According to ML-r2SCAN+U shifted to the HSE06 gap, cubic Li2ZnZr3O8 [P213] has a refractive index at 589 nm of 1.98.